Estimates for ideal, clean interfaces

| formula | theory | remark | ideal work of separation (W_sep) [J m⁻²] |
|---|---|---|---|
| cubic Cs2TeBr6(100) on a tetragonal WO3(001) substrate | ML-predicted r2SCAN+rVV10 | - | 0.2 |
| F-43m SiC(100) on I4/m CsAgO(110) | ML-predicted r2SCAN+rVV10 | - | 0.86 |
| D03 Fe3Al(111) on a tetragonal PtS(100) substrate | ML-predicted r2SCAN+rVV10 | this method failed a lab check: work of separation | 3.07 |
| orthorhombic Hf3AlN(010) on a cubic YH2(110) substrate | ML-predicted r2SCAN+rVV10 | - | 1.98 |